LaAl4(100) surface [Pmm2] by ML-r2SCAN -> electron work function 3.76 eV
IrFe2 [Fd-3m], neutral V(Fe) defect, Fe-rich growth conditions by ML-r2SCAN -> defect formation energy 1.73 eV
IrV3O9 [C2/c], (100) surface by ML-r2SCAN -> E_ads(O) from r2SCAN 1.73 eV
Nb5Ga6Rh8W3O9(041) surface [Cm] by ML-r2SCAN -> surface energy σ 1.73 J m-2
Cu6In5AlO12 [P-31m] by ML-r2SCAN+U (remark: without LO-TO splitting) -> highest-frequency Γ mode without LO–TO splitting 747 cm⁻¹
ZnH(OH) [P3m1], (01-11) surface by ML-r2SCAN+rVV10 -> surface energy σ 0.41 J m-2
AgNbO3/SrHf0.75Zr0.25O3 heterojunction, pseudomorphic on KTa0.75Sb0.25O3(001) by an ML model of a dielectric-dependent hybrid + SOC (remark: this method failed a lab check) -> VBM of the first layer relative to the second layer 1.22 eV
CaNd2Te8Se2 [P-4m2] by ML-r2SCAN, from the Fermi surface -> ⟨ωp⟩ 6.82 eV
FrCuCoS2 [I-4m2] by ML-r2SCAN -> electron effective mass 2.01 mₑ
amorphous titanium magnesium oxynitride (Ti0.59Mg0.41O0.95N0.427) by ML-r2SCAN+rVV10 (remark: a learned potential made the glass) -> formation energy -2.62 eV atom⁻¹
AgPb2PaS5 [P2/c] by ML-HSE06 -> predicted bandgap 1.87 eV
a-Bi0.55Si0.24Hf0.21Ox by ML-r2SCAN with HSE06's shift (remark: a learned potential made the glass; this method failed a lab check) -> predicted Tauc-plot optical bandgap 3.75 eV
LaRh4Cu(21-31) surface [P-6m2] by an ML model of the study of adsorption in HSE06 (starting from r2SCAN's structures) -> E_ads of CO (HSE06) -2.63 eV
SbO(221) surface [Pm-3m] by ML-PBEsol -> surface energy σ 0.10 J m-2
Tb10Mg5Zn4Ni6(110) surface [C2/c] by ML-r2SCAN -> electron work function 3.15 eV
Pd2B contact on Ge(111) by ML-r2SCAN with HSE06 band edges (remark: this method failed a lab check) -> φBn 0.64 eV